formula, symmetry, case, method, remark, result
interface between HfIr3 and CdS (000-1), -, -, ML-r²SCAN, -, specific interfacial energy 0.47 J m-2
triclinic lanthanum stannate, "P-1, #2", "interchange of one O atom and one La atom, charge: 0", ML-r²SCAN, -, swap energy ΔE_swap for two nearby atoms 7.60 eV
cubic ordered Ga0.875Al0.125P, "F-43m, #216", Be_{Ga}, "an ML model of the study of a defect (r2SCAN, against HSE06's band edges)", further charges may be stable, defect formation energy at mid-gap under the most favorable growth conditions -0.06 eV
"interface between WB2 and Si (001), with interfacial Pt", -, -, ML-r²SCAN, -, specific interfacial energy 1.23 J m-2